Estimated by a model fitted to DFT

Q: What does estimated r2SCAN+rVV10 give for Im-3m Mo(100)/P-62m Pd2Si(0001)?
A: The ideal work of separation (W_sep) is 4.3 J/m2.

Q: What does estimated r2SCAN+rVV10 give for I4_1/amd Mo2N(001)/I4/mmm Ba4Sb2O(001) (remark: this method failed a lab check: work of separation)?
A: The ideal work of separation (W_sep) is 0.9 J/m2.

Task: estimate the estimated r2SCAN+rVV10 result for Pm-3m Ni3Si(111)/P6_3/mmc Ti2AlC(0001).
Answer: ideal work of separation (W_sep) 5 J/m2

Task: estimate the estimated r2SCAN+rVV10 result for R-3m MoB2(10-14)/I4/mmm Pt2Si(100).
Answer: ideal work of separation (W_sep) 3.4 J/m2